Estimates, from a fitted model

Columns: ML-estimated index n; ML-estimated characteristic Debye temperature [K]
CaS2 is 2.3, 377
BaF6MgSr is 1.5, 351
Ag3FeAs2O8 is 2.0, 282
Ga5Cd4Nd3O16 is 2.0, 402
MgHoGeSbP2 is 3.6, 299
Cs3InAs2 is 2.8, 119
SrCl2H12S6 is 1.7, 218
NaHgBr3H4O2 is 1.8, 152
Hf0.5Y0.5O1.9 is 2.0, 511
Ge0.86Zr0.14O2 is 1.9, 560
ZnEuO2 is 2.2, 350
Nd0.06Mo0.94S2 is 3.9, 311
K0.85Li0.15I is 1.7, 134
Fe2Sr3Si3O12 is 1.9, 597
FeNaPHO5 is 1.8, 519
GaTiLiO4 [Pbcm, #57] is 2.1, 603